These calculated values have been blurred a little, so none is exact

We ran approximate HSE06 on a nearest-neighbor Be_Ga–In_Ga pair in wurtzite gallium mononitride and found that its acceptor level (-1/0) above E_v is 0.29 eV. We ran approximate HSE06 on a nearest-neighbor Mg_Al–Zn_Al pair in corundum (aluminium oxide) and found that its donor level (0/+1) above E_v is 0.67 eV. When F on O's site next to F on O's site in monoclinic ZrO2 (P21/c) is calculated with approximate HSE06, the donor level (0/+1) above E_v is 5.38 eV. We ran approximate HSE06 on N on P's site next to a vacancy of P in zinc-blende GaP (F-43m) (remark: N_P–v_P can rearrange into a lower defect) and found that its transition level (-1/+1) above E_v is 1.38 eV. When La on Zr's site next to Y on Zr's site in HfZrO4 (Pc) (an ordered alloy) is calculated with approximate HSE06 (remark: the host may rearrange around La_Zr–Y_Zr(+2); the host may rearrange around La_Zr–Y_Zr(+1)), the double donor level (+1/+2) above E_v is 0.84 eV. When a nearest-neighbor La_Ca–Vac_Ca pair in cubic calcium difluoride is calculated with approximate HSE06 (remark: at or just beyond a band edge in HSE06), the double acceptor level (-2/-1) above E_v is 9.87 eV. We ran approximate HSE06 on B on Si's site next to Si on N's site in β-Si3N4 (P63/m) (remark: B_Si–Si_N(0) can rearrange into a lower defect; B_Si–Si_N can rearrange into a lower defect) and found that its donor level (0/+1) above E_v is 2.1 eV. We ran approximate HSE06 on a nearest-neighbor Al_Hf–Si_Hf pair in polar orthorhombic hafnium dioxide (Pca2₁) (remark: the host may rearrange around Al_Hf–Si_Hf(+1)) and found that its donor level (0/+1) above E_v is 0.58 eV.